ML-r2SCAN meta-GGA predicts that a neutral Tl vacancy defect (Vac_Tl) in TlIn3F10 (space group #51) (Tl-rich) has a defect formation enthalpy ΔH_f of 4.11 eV.
ML-r2SCAN+rVV10 predicts that a neutral Ag vacancy defect (Vac_Ag) in PrAg3Se3 (space group #162) (Ag-rich) has a defect formation enthalpy ΔH_f of 0.54 eV.